Machine-learning estimates, not calculations

compound	functional	remark	interfacial work of separation [J m⁻²]
rhombohedral NiS(11-20)/tetragonal ScPO4(100) junction	ML-r²SCAN+rVV10	this method failed a lab check: work of separation	0.35
rhombohedral Bi(01-12)/orthorhombic Pt3Ge2(100) junction	ML-r²SCAN+rVV10	-	1.91
orthorhombic NiSi(011)/hexagonal Pd2Si(10-10) junction	ML-r²SCAN+rVV10	-	2.94
tetragonal Nb21S8(100)/orthorhombic PtSi(011) junction	ML-r²SCAN+rVV10	-	2.99
P41212 SiO2(100) on C2/m Gd3BiO3(20-1)	ML-r²SCAN+rVV10	-	2.5
cubic TmIn3(111)/monoclinic Nb2O5(100) junction	ML-r²SCAN+rVV10	this method failed a lab check: work of separation	1.12
cubic YIr2(110)/cubic La2Zr2O7(110) junction	ML-r²SCAN+rVV10	this method failed a lab check: work of separation	1.24
cubic Pd(100)/cubic Sc2O3(100) junction	ML-r²SCAN+rVV10	this method failed a lab check: work of separation	1.48
Cr(110) on top of V-terminated V3Si(111)	ML-r²SCAN+rVV10	this method has passed no lab check, and failed one on pairs that react	4.14
cubic Pd3Sn(100)/tetragonal InGaSb2(001) [zincblende (100)] junction	ML-r²SCAN+rVV10	this method failed a lab check: work of separation	2.47
cubic ThRh3(100)/tetragonal Ga2AsP(001) [zincblende (100)] junction	ML-r²SCAN+rVV10	this method failed a lab check: work of separation	3.89
Ba(110) on top of NiGe(011)	ML-r²SCAN+rVV10	this method has passed no lab check, and failed one on pairs that react	2.09
monoclinic Nb2Se(001)/cubic BaTe(100) junction	ML-r²SCAN+rVV10	this method failed a lab check: work of separation	0.58
Pm-3m HfIr3(111) on F-43m AlAs(110)	ML-r²SCAN+rVV10	this method failed a lab check: work of separation	2.92
P21/c MoO2(10-1) on P63/mmc CuAlO2(11-20)	ML-r²SCAN+rVV10	this method failed a lab check: work of separation	1.56
tetragonal TaRu(111)/orthorhombic RuAl2(111) junction	ML-r²SCAN+rVV10	this method failed a lab check: work of separation	4.15
rhombohedral AlF3(01-12)/orthorhombic Sr2Si(100) junction	ML-r²SCAN+rVV10	-	0.67
tetragonal Mo5Si3(110)/orthorhombic PbO(100) junction	ML-r²SCAN+rVV10	this method failed a lab check: work of separation	0.91
hexagonal Dy(10-10)/orthorhombic BaSiO3(001) junction	ML-r²SCAN+rVV10	this method failed a lab check: work of separation	1.23
P4/mmm Sr2Nb5O9(001) on I4/m Ta4N5(001)	ML-r²SCAN+rVV10	-	3.27
cubic LaRu2(100)/hexagonal ScB2(11-20) junction	ML-r²SCAN+rVV10	-	4.21
Cd(0001) on Ta-ended TaN(10−12) (tungsten carbide structure)	ML-r²SCAN+rVV10	this method has passed no lab check, and failed one on pairs that react	2.72
Pb(111) on Y-ended YB2(11−21) (aluminium diboride structure)	ML-r²SCAN+rVV10	this method has passed no lab check, and failed one on pairs that react	1.47
orthorhombic ZrO2(110)/orthorhombic YAlO3(001) junction	ML-r²SCAN+rVV10	-	2.43